| Compound | Symmetry | Theory | G-modulus [GPa] |
|---|---|---|---|
| tetragonal CaHf2Pd9 | P4/mmm, tetragonal | ML-r2SCAN | 73 |
| orthorhombic KHf2Te6 | Amm2, orthorhombic | ML-r2SCAN+rVV10 | 18 |
| tetragonal MgAl2GeP4 | I-4, tetragonal | ML-r2SCAN+rVV10 | 43 |
| orthorhombic Zr6Te4Se3S2 | Imma, orthorhombic | ML-r2SCAN+rVV10 | 38 |
| Sc2MgHf | R-3m | ML-r2SCAN | 34 |
| orthorhombic Rb2Na2ZrS4 | C222, orthorhombic | ML-r2SCAN+rVV10 | 10 |
| tetragonal KPt2F2 | I4/mmm, tetragonal | ML-r2SCAN | 25 |
| Fe2Si5Sn3Ge15 | P-1 | ML-r2SCAN | 54 |